Machine-learning estimates, not calculations

Sn(100) (I41/amd) with an YB2(10-10) (P6/mmm) overlayer; surrogate r2SCAN+rVV10; separation work: 2.3 J m⁻²
Cu2ZnGeSe4(101) (I-42m) with a CuInSe2(101) (I-42d) overlayer; surrogate r2SCAN+rVV10; separation work: 1.4 J m⁻²